Nd2Au4Al3 (001) [Cmce, #64] was studied in ML-r2SCAN, where its E_vac − EF equals 3.9 eV.